compound  space group  theory  result
In0.125Ga0.875As/In0.1875Ga0.8125As heterostructure (substrate: InP(110))  -  ML-HSE06 with spin–orbit coupling  estimated energy gap of In0.125Ga0.875As 0.522 eV
Be6BO6N  #160  ML-r2SCAN shifted to the HSE06 gap  estimated excess of the optical onset over the energy gap 0.410 eV
osmium silicide (Os3Si)  #225  ML-r²SCAN  energy advantage of parallel spin alignment over the best alternative arrangement 12 meV per magnetic atom
cesium vanadium selenide (Cs3VSe4)  #62  ML-HSE06+D3  theoretical density 4.45 g/cm^3